Estimates for ideal, clean interfaces

P63/mmc Ho(0001) on R-3m RbHoSe2(10-14) by ML-estimated r²SCAN+rVV10 (remark: this method failed a lab check: work of separation) -> interfacial work of separation 1.22 J/m^2
RuTe$_2$(110) [Pa-3] covered by VP(10-10) [P6$_3$/mmc] by ML-estimated r²SCAN+rVV10 (remark: this method failed a lab check: work of separation) -> interfacial work of separation 1.69 J/m^2
ZnSb(001) [Pbca] covered by CoSi$_2$(111) [Fm-3m] by ML-estimated r²SCAN+rVV10 (remark: this method failed a lab check: work of separation) -> interfacial work of separation 1.48 J/m^2
Pm-3m ScPd3(111) on Pnma LaGaO3(110) by ML-estimated r²SCAN+rVV10 (remark: this method failed a lab check: work of separation) -> interfacial work of separation 1.71 J/m^2
Mo$_3$Al$_2$C(100) [P4$_1$32] covered by W$_5$Si$_3$(100) [I4/mcm] by ML-estimated r²SCAN+rVV10 -> interfacial work of separation 3.51 J/m^2
Pa(101) [I4/mmm] covered by SrMg(110) [Pm-3m] by ML-estimated r²SCAN+rVV10 -> interfacial work of separation 1.81 J/m^2
PtCoO$_2$(11-20) [R-3m] covered by NiTe$_2$(0001) [P-3m1] by ML-estimated r²SCAN+rVV10 -> interfacial work of separation 1.42 J/m^2
RbSmO$_2$(10-14) [R-3m] covered by ZrSi(010) [Cmcm] by ML-estimated r²SCAN+rVV10 (remark: this method failed a lab check: work of separation) -> interfacial work of separation 1.05 J/m^2
P63/mmc Ta4AlC3(0001) on P6/mmm SrPd5(10-10) by ML-estimated r²SCAN+rVV10 -> interfacial work of separation 4.66 J/m^2
TaP(001) [I4$_1$md] covered by Nb$_4$N$_5$(100) [I4/m] by ML-estimated r²SCAN+rVV10 -> interfacial work of separation 3.63 J/m^2
Pm-3m BaSnO3(110) on Fddd Sc2Te3(001) by ML-estimated r²SCAN+rVV10 -> interfacial work of separation 1.44 J/m^2
SnO$_2$(110) [P4$_2$/mnm] covered by Fe(110) [Im-3m] by ML-estimated r²SCAN+rVV10 (remark: this method failed a lab check: work of separation) -> interfacial work of separation 2.21 J/m^2
Ga$_2$AsP(100) [P-4m2] [zincblende (110)] covered by YGe$_3$(010) [Cmcm] by ML-estimated r²SCAN+rVV10 (remark: this method failed a lab check: work of separation) -> interfacial work of separation 1.84 J/m^2
InSe(0001) [P-6m2] covered by Mo$_5$Si$_3$(100) [I4/mcm] by ML-estimated r²SCAN+rVV10 (remark: this method failed a lab check: work of separation) -> interfacial work of separation 1.62 J/m^2
Ni(111)/LiTaO$_3$(10−10) interface by ML-estimated r²SCAN+rVV10 (remark: this method failed a lab check: a work of adhesion's change between two substrates) -> interfacial work of separation 1.46 J/m^2
NbPd$_3$(101) [I4/mmm] covered by Li(110) [Im-3m] by ML-estimated r²SCAN+rVV10 -> interfacial work of separation 2.72 J/m^2